Neither calculated nor measured, every value below is a machine-learned model's estimate of what the named method would find. Some random noise has been added.

For the CuZn(110)/A-type sesquioxide-type La2O3(0001) boundary decorated with Cr at an areal density of 3.2 nm^-2 (remark: this method failed a lab check: a work of adhesion's change between two substrates), we find the estimated r2SCAN+rVV10 work of adhesion (energy per area to part the interface into relaxed surfaces, leaving the impurity where the energy is lower) to be 1.3 J/m².
According to estimated r2SCAN+rVV10, the interfacial work of separation (both surfaces relaxed, impurity retained by the one that binds it more strongly) for Ag(111) on baddeleyite-type HfO2(001) with 12.0 atoms/nm² of S where the two meet (remark: this method failed a lab check: a work of adhesion's change between two substrates) equals 0.44 J/m².
Within estimated r2SCAN, the relaxed adhesion energy (work per area to split the interface, minimized over which surface keeps the impurity) for a layer of In(101) on a substrate of rock salt-type NaF(001) with 3.5 Mg atoms per square nanometre sandwiched between them (remark: not checked against measurements) comes to 0.5 J/m2.
For the relaxed separation energy per unit area for a film of Sb(0001) on B-type pentoxide-type Ta2O5(100) with Cl at 13.1 atoms per nm² at the interface (remark: not checked against measurements), the estimated r2SCAN value is about 0.0 J/m².
Evaluating the work of adhesion (energy per area to part the interface into relaxed surfaces, leaving the impurity where the energy is lower) for delafossite-type PdCoO2(01-12) covered first with C at a dose of 8.7e14 cm^-2 and then with Pt(001) (remark: this method has passed no lab check, and failed one on pairs that react) with estimated r2SCAN+rVV10 gives about 2.2 J/m².
The estimated r2SCAN result for the relaxed separation energy per unit area of Al3Sc(111) on Ti-ended TiB2(0001) (aluminium diboride structure) with N at a coverage of 0.12 ML where the two meet (remark: not checked against measurements) is about 3.44 J/m².
Q: What is the estimated r2SCAN+rVV10 relaxed film-substrate work of separation for the Bi(0001)/fluorite-type CoSi2(111) interface after the addition of Zr at a coverage of 1.29 ML (remark: this method has passed no lab check, and failed one on pairs that react)? A: 2.5 J/m².
Estimated r2SCAN predicts the work of separation for the Au(001)/Al-ended Nb2AlC(0001) (211 MAX structure) stack with 7.0 atoms of Ti per square nanometre between the layers (remark: not checked against measurements) to be 2.4 J/m².
Result for the Ni(111)/rutile-type IrO2(110) stack with 13.8 atoms of Cr per square nanometre between the layers (remark: not checked against measurements), estimated r2SCAN level, separation energy per unit area (after relaxation, impurity kept on the side that minimizes the energy): 4.50 J/m².
If estimated r2SCAN is used for an overlayer of Ag(111) on tugarinovite-type MoO2(010) with 7.4e14 atoms/cm² of Cl at the buried interface (remark: not checked against measurements), the resulting film-substrate work of separation (including relaxation, with the impurity remaining on the surface where it is more stable) is 0.1 J/m².
The interfacial work of separation for Nb(110) bonded to CuAl2-type Ta2B(101) with N at a dose of 6.9e14 cm^-2 in between (remark: not checked against measurements), according to estimated r2SCAN, is 3.6 J/m2.
The relaxed interfacial work of separation for a layer of Ir(001) on a substrate of B-type pentoxide-type Ta2O5(110) with an amount of O equivalent to 1 ML sandwiched between them (remark: not checked against measurements), according to estimated r2SCAN, is about 0.3 J/m2.
